Surrogate-model predictions

crystal & symmetry & case & theory & binding energy E$_{b}$ for $\mathrm{I_{Si}}^{-}$ + $\mathrm{P_{Si}}^{+}$ → ($\mathrm{I_{Si}}$-$\mathrm{P_{Si}}$)$^{0}$ (positive = bound) [eV] \\
\hline
4H-silicon carbide & P6$_{3}$mc & $\mathrm{I_{Si}}$-$\mathrm{P_{Si}}$ associate & ML-DFT-HSE06 & 0.7 \\